Surrogate-model predictions

When I-42d CaGeN2(100) on Fd-3m C(111) is calculated with estimated r2SCAN+rVV10, the work of separation is 4.14 J/m^2. We ran estimated r2SCAN+rVV10 on R-3m Sb2Te3(0001) on Fm-3m SrSe(100) and found that its work of separation is 0.32 J/m^2. When a trigonal Ta2C(0001)/tetragonal Pd4S(001) stack is calculated with estimated r2SCAN+rVV10, the work of separation is 5.27 J/m^2. When an orthorhombic Cr3C2(001)/orthorhombic W2C(010) stack is calculated with estimated r2SCAN+rVV10, the work of separation is 5.38 J/m^2.